crystal; space group; system; theory; remark; result
sodium chloride (110)/KYS2(0001) interface; -; -; ML-r2SCAN+rVV10 with HSE06 band edges; -; valence offset (film less substrate) -3.06 eV
magnesium tin oxide (MgSn2O5); Cmcm, no. 63; cobalt incorporated on the tin sublattice (Co_Sn); ML-HSE; further charges may be stable; transition level above valence band (0/-1) 1.57 eV
BeGeB2N4; I-42m; -; ML-r²SCAN; without LO-TO splitting; highest zone-center phonon 996 cm⁻¹
Zr3Ga2Bi2 intermetallic; C2/m, no. 12; -; ML-r2SCAN+rVV10; -; estimated band gap 0.00 eV